Estimates, from a fitted model

Columns: ML-estimated lattice parameter a [Å]; ML-estimated Debye temperature Θ_D [K]; ML-estimated enthalpy of formation from the elements [eV atom⁻¹]; ML-estimated bulk modulus [gigapascals]; ML-estimated shear modulus μ [gigapascals]
Zr6Si2Fe (P-62m) 7.58, 360, -0.62, 120, 68
KMgO (#139) 3.978, 350, -1.68, 35.1, 17.6
Mo₀.₉₆Re₀.₀₄ (#229) 3.249, 450, -0.01, 269, 129
Pr3CFe (Pm-3m) 6.187, 200, -0.20, 59, 25.0
Cs2NaGeCl6 (Fm-3m) 10.69, 190, -1.83, 20.7, 10.8
Cs₂NaB₃F₁₂ (#166) 8.11, 200, -3.23, 15.3, 7.6
LiO12P3Sn4 (R3c) 10.22, 280, -2.11, 25.3, 18.0
LiMnZrF₆ (#150) 5.768, 390, -3.47, 60, 30.2
Fe₀.₆₈Co₀.₃₂Ge₂ (#140) 5.974, 410, -0.10, 135, 76
DyCo₀.₀₅Zn₀.₉₅PO (#166) 3.879, 360, -2.10, 110, 59
K₀.₉₉₂Lu₁.₀₉₆Gd₀.₀₀₇₅Al₀.₀₂₂₅S₂ (#166) 3.953, 280, -2.12, 51, 31.8
Y₂Nb₁₂P₇ (#174) 8.96, 420, -0.93, 178, 95
Y4TeIn12 (Im-3m) 8.83, 220, -0.53, 61, 28.2
AsCFeN (#129) 3.607, 360, 0.18, 76, 40.5
LiBiPdGe (#216) 6.232, 180, -0.41, 72, 20.2
AgIn0.75Sb0.25S1.88Te0.12 (I-42d) 7.29, 190, -0.43, 46.9, 14.4
AgCrGaSe₄ (#227) 10.08, 200, -0.61, 65, 20.7
Cu₃As₀.₅₆Sb₀.₄₄Se₄ (#121) 5.791, 240, -0.19, 65, 23.2
Rb2MoCl6 (Fm-3m) 9.84, 160, -1.69, 14.8, 7.3
Gd₂O₂CH₂ (#164) 4.973, 340, -2.00, 86, 44.6
Ba₀.₂₀₆₄Mg₀.₃₀₉₆Ca₀.₃₉₈Sr₀.₀₈₅F₂ (#225) 6.43, 400, -4.11, 68, 34.0
Co₀.₈Fe₂.₂Si (#160) 5.727, 500, -0.31, 203, 93
C4H2K2N4OZn (P61) 11.21, 230, -0.35, 15.5, 7.3
DyAg₂Te (#225) 7.10, 180, -0.70, 70, 23.2